Estimates, from a fitted model

For each compound: ML-estimated Debye temperature [K]; ML-estimated thermal conductivity [W/(m K)]; ML-estimated formation enthalpy [eV atom⁻¹]; ML-estimated volume per atom [Å³]
In6Pt7Ca4 (space group Im-3m) | 217, 34.9, -0.77, 21
Ba0.8Sr0.2LaNiO4 | 358, 3.07, -2.7, 13.8
Cr0.84Co0.16 | 560, 7.2, 0.06, 11.9
Pr2SbO2 | 249, 9.5, -2.8, 22
Os4YSi12 (space group Im-3) | 503, 7.1, -0.42, 14.6
Fe2.12Co0.8Ge1.02Te2 | 227, 3.61, -0.18, 18.2
TaSiMo | 416, 13.5, -0.54, 15.1
Ni6Ga2Ge3Sb2O20 | 535, 4.06, -1.7, 10.7